OK so Mg3H (P63/mmc, No. 194) has an ML-estimated lattice constant c of 5.7 Å.